Within ML-r2SCAN, InLuZn [P63mc, no. 186] is found to have a density ρ of 9.2 g/cc.
Within ML-r2SCAN, GeLaPdSn2 [Imm2, no. 44] is found to have a density ρ of 7.74 g/cc.
AlO4V [P-43n, no. 218] was studied in ML-r2SCAN+U, where its density ρ equals 1.94 g/cc.
Within ML-r2SCAN, C4Co7Sc5Si6Tb3 [Cmmm, no. 65] is found to have a density ρ of 6.16 g/cc.
Within ML-HSE06, Na2SrS2 [P-3m1] is found to have a density ρ of 2.63 g/cc.
Within ML-PBEsol, Li11Ti25NbC36N [R-3m] is found to have a density ρ of 3.98 g/cc.
Within ML-HSE06+D3, NiAlNOF6 [Ima2] is found to have a density ρ of 3.11 g/cc.
Within ML-r2SCAN, Ir2Ni3Sb9Ti3 [R3c, no. 161] is found to have a density ρ of 8.85 g/cc.